crystal  symmetry  functional  WF [eV]
(001) AlPt5Ta surface  No. 123  ML-DFT-r2SCAN  4.57